Surrogate-model predictions

Sb(011̄5) [R3̄m] with a Ni(100) [Fm3̄m] overlayer was studied in ML-r²SCAN+rVV10, where its work of separation equals 2.28 J/m². Fm-3m Co(100) on C2/m NbTe2(20-1) was studied in ML-r²SCAN+rVV10, where its work of separation equals 1.47 J/m². Within ML-r²SCAN+rVV10, AlAs(110) [F4̄3m] with a SnSe₂(0001) [P3̄m1] overlayer is found to have a work of separation of 0.41 J/m². Within ML-r²SCAN+rVV10, Ca₂AsI(101̄4) [R3̄m] with a NdSb(100) [Fm3̄m] overlayer (remark: this method failed a lab check: work of separation) is found to have a work of separation of 0.92 J/m². Within ML-r²SCAN+rVV10, MoS₂(0001) [R3m] with a BaTiSi₃O₉(0001) [P6̄c2] overlayer is found to have a work of separation of 0.35 J/m². Within ML-r²SCAN+rVV10, Pm-3m PdCu3(100) on I4/mcm Mo2B(211) is found to have a work of separation of 3.86 J/m². Within ML-r²SCAN+rVV10, MgPdF₆(0001) [R3̄] with a FeSe₂(001) [Pnnm] overlayer is found to have a work of separation of 1.46 J/m². Within ML-r²SCAN+rVV10, CaGa₄O₇(110) [C2/c] with a Ti(101̄1) [P6₃/mmc] overlayer (remark: this method failed a lab check: work of separation) is found to have a work of separation of 3.25 J/m². Cmcm CaAg(010) on Pm-3m VIr3(111) was studied in ML-r²SCAN+rVV10, where its work of separation equals 2.67 J/m². Within ML-r²SCAN+rVV10, VIr₃(111) [Pm3̄m] with a Co₂FeAl(111) [Fm3̄m] overlayer is found to have a work of separation of 4.62 J/m². Within ML-r²SCAN+rVV10, Pnma HfSi(210) on R-3m B6O(01-12) (remark: this method failed a lab check: work of separation) is found to have a work of separation of 3.38 J/m². RuAl(111) [Pm3̄m] with a PdSi(011) [Pnma] overlayer was studied in ML-r²SCAN+rVV10, where its work of separation equals 5.04 J/m². Within ML-r²SCAN+rVV10, BaSnF₆(101̄0) [R3̄] with a ThN(100) [Fm3̄m] overlayer (remark: this method failed a lab check: work of separation) is found to have a work of separation of 2.54 J/m². Within ML-r²SCAN+rVV10, CaTe(100) [Fm3̄m] with a Ge(100) [Fd3̄m] overlayer is found to have a work of separation of 0.67 J/m². Within ML-r²SCAN+rVV10, Pt₂Si(112) [I4/mmm] with an Ir(111) [Fm3̄m] overlayer is found to have a work of separation of 3.77 J/m². Within ML-r²SCAN+rVV10, LaGaO₃(100) [Pnma] with a Zr₅Te₄(100) [I4/m] overlayer (remark: this method failed a lab check: work of separation) is found to have a work of separation of 0.97 J/m². Within ML-r²SCAN+rVV10, Ti₂AlC(0001) [P6₃/mmc] with a Ti₃O(101̄0) [P3̄1c] overlayer is found to have a work of separation of 3.55 J/m². 6H SiC(0001)B on Fm-3m HfO2(111) was studied in ML-r²SCAN+rVV10, where its work of separation equals 1.53 J/m². TmAu(110) [Pm3̄m] with a Ni₂B(110) [I4/mcm] overlayer was studied in ML-r²SCAN+rVV10, where its work of separation equals 3.64 J/m². Within ML-r²SCAN+rVV10, LaCuOSe(102) [P4/nmm] with a ZrOS(100) [P2₁3] overlayer is found to have a work of separation of 1.37 J/m². Within ML-r²SCAN+rVV10, TlF(001) [Pbcm] with a Ru₅Si₃(010) [Pbam] overlayer (remark: this method failed a lab check: work of separation) is found to have a work of separation of 1.01 J/m². Within ML-r²SCAN+rVV10, Nd₂O₃(011̄1) [P3̄m1] with an YMg(100) [Pm3̄m] overlayer (remark: this method failed a lab check: work of separation) is found to have a work of separation of 1.51 J/m². MoTe₂(0001) [P6₃/mmc] with a Pt₆Si₅(001) [P2₁/m] overlayer was studied in ML-r²SCAN+rVV10 (remark: this method failed a lab check: work of separation), where its work of separation equals 1.25 J/m². HgCdTe₂(100) [P4̄m2] [zincblende (110)] with a Ga₂AsP(100) [P4̄m2] [zincblende (110)] overlayer was studied in ML-r²SCAN+rVV10, where its work of separation equals 0.62 J/m². Within ML-r²SCAN+rVV10, Ir₃Si(110) [I4/mcm] with a Pd₃S(001) [Cmcm] overlayer is found to have a work of separation of 3.24 J/m². SrSiO₃(111̄) [C2/c] with a Cu₆Sn₅(001) [C2/c] overlayer was studied in ML-r²SCAN+rVV10 (remark: this method failed a lab check: work of separation), where its work of separation equals 0.63 J/m². Within ML-r²SCAN+rVV10, Fddd TiSi2(111) on P-3m1 Ti2O(01-11) is found to have a work of separation of 2.8 J/m². Within ML-r²SCAN+rVV10, Cu₃VS₄(100) [P4̄3m] with a Nb₅Te₄(110) [I4/m] overlayer (remark: this method failed a lab check: work of separation) is found to have a work of separation of 0.8 J/m². Within ML-r²SCAN+rVV10, SnF₄(001) [I4/mmm] with a HfN(100) [Fm3̄m] overlayer (remark: this method failed a lab check: work of separation) is found to have a work of separation of 2.33 J/m². Within ML-r²SCAN+rVV10, Fm-3m K2S(110) on Pn-3m SiC2N4(110) is found to have a work of separation of 0.54 J/m². TaN(101̄0) [P6̄2m] with a SiTe₂(101̄0) [P3̄m1] overlayer was studied in ML-r²SCAN+rVV10, where its work of separation equals 2.28 J/m². Within ML-r²SCAN+rVV10, Fm-3m AgBr(100) on F-43m SiC(100) is found to have a work of separation of 2.11 J/m².